Machine-learning estimates, not calculations

1. Fe(110)/corundum-type Al2O3(0001) stack: ML-estimated r²SCAN+rVV10 (remark: this method failed a lab check: a work of adhesion's change between two substrates) work of separation 1.65 J/m²
2. VH2(110)/BaCu2Se2(100) interface: ML-estimated r²SCAN+rVV10 (remark: this method failed a lab check: work of separation) work of separation 1.73 J/m²
3. SrMg2As2(10-11)/TeO2(100) interface: ML-estimated r²SCAN+rVV10 work of separation 0.93 J/m²
4. NiSi2(111)/BiFeO3(11-20) interface: ML-estimated r²SCAN+rVV10 (remark: this method failed a lab check: work of separation) work of separation 2.08 J/m²
5. ScSi(010)/Sr2Si(100) interface: ML-estimated r²SCAN+rVV10 (remark: this method failed a lab check: work of separation) work of separation 0.82 J/m²
6. CrB(111)/Ti3InN(100) interface: ML-estimated r²SCAN+rVV10 work of separation 4 J/m²
7. SmRh(100)/zinc-blende BN(110) interface: ML-estimated r²SCAN+rVV10 (remark: this method failed a lab check: work of separation) work of separation 2.15 J/m²
8. NbPd3(112)/FeCo(110) interface: ML-estimated r²SCAN+rVV10 work of separation 4.36 J/m²
9. Ag3PSe4(010)/AlP(111)A interface: ML-estimated r²SCAN+rVV10 work of separation 1.1 J/m²
10. LiCl(100)/SiO2(100) (I-42d) interface: ML-estimated r²SCAN+rVV10 work of separation 0.98 J/m²
11. R-3c LaCuO3(11-20) on Imm2 Cu2SnTe3(010): ML-estimated r²SCAN+rVV10 work of separation 0.82 J/m²
12. ZnAl2S4(100)/triclinic HfZrO4(001) [baddeleyite (001)] interface: ML-estimated r²SCAN+rVV10 work of separation 1.47 J/m²
13. Au(111)/Mg(10-11) interface: ML-estimated r²SCAN+rVV10 work of separation 2.54 J/m²
14. P63/mmc Tl(10-11) on I4/mcm RbN3(001): ML-estimated r²SCAN+rVV10 (remark: this method failed a lab check: work of separation) work of separation 0.38 J/m²
15. Ta2Te3(20-1)/LiCl(100) interface: ML-estimated r²SCAN+rVV10 (remark: this method failed a lab check: work of separation) work of separation 0.2 J/m²
16. Mg(0001)/TmMg(110) interface: ML-estimated r²SCAN+rVV10 work of separation 1.68 J/m²
17. Ti5Se4(110)/Tl2PtCl6(100) interface: ML-estimated r²SCAN+rVV10 (remark: this method failed a lab check: work of separation) work of separation 0.56 J/m²
18. HoTe(100)/La2O2S(01-11) interface: ML-estimated r²SCAN+rVV10 (remark: this method failed a lab check: work of separation) work of separation 0.75 J/m²
19. Li(110)/OsB2(210) stack: ML-estimated r²SCAN+rVV10 (remark: this method has passed no lab check, and failed one on pairs that react) work of separation 2.66 J/m²
20. CuGaTe2(110)/SiC(110) (F-43m) interface: ML-estimated r²SCAN+rVV10 work of separation 1.47 J/m²
21. LaB6(111)/KI(100) interface: ML-estimated r²SCAN+rVV10 (remark: this method failed a lab check: work of separation) work of separation 0.44 J/m²
22. Nb5B6(010)/Hf2Si(001) interface: ML-estimated r²SCAN+rVV10 work of separation 4.98 J/m²
23. cubic HfO2(111)/zinc-blende BN(110) interface: ML-estimated r²SCAN+rVV10 work of separation 1.35 J/m²
24. P6/mmm CoSn(0001) on P6/mmm YCu5(0001): ML-estimated r²SCAN+rVV10 work of separation 3.42 J/m²